Zr3Ge2MoPb6O19 (RT): ML-estimated atomic volume = 15.16 Å³/atom

Ca₀.₄La₁.₂₅Ba₁.₃₅Cu₃O₆.₈₁₆Se₀.₂₈₄ (RT): ML-estimated atomic volume = 14.72 Å³/atom

Ca₁.₁Tb₀.₉CoO₄ (RT): ML-estimated atomic volume = 11.92 Å³/atom

Al2Ni (P63/mmc) (RT): ML-estimated atomic volume = 14.35 Å³/atom

BaP₂H₄O₈ (RT): ML-estimated atomic volume = 11.52 Å³/atom

Sm2S2O7 (RT): ML-estimated atomic volume = 12.88 Å³/atom

GaSi₂Pt₂ (RT): ML-estimated atomic volume = 15.89 Å³/atom

CeH₁₀C₂Br₃O₃ (P1̄, #2) (RT): ML-estimated atomic volume = 12.94 Å³/atom